Surrogate-model predictions

## polar orthorhombic HfO2, Al_Hf-O_i pair
ML-estimated HSE06 results
binding energy (positive if they attract) (Fermi level at mid-gap): 0.2 eV

## 4H-SiC, Te_Si substitution beside Se replacing a C atom
estimated HSE06 results
binding energy of the pair in charge state +1: 0.88 eV

## α-Al2O3, nearest-neighbour configuration of a single La atom replacing Al and Al substituting for O
ML-predicted HSE06 results
equilibrium binding energy at the valence band's top: 1.02 eV

## wurtzite GaN, V_Ga-Be_i complex
ML-predicted HSE06 results
binding energy with the Fermi level at the conduction band's bottom: 5.42 eV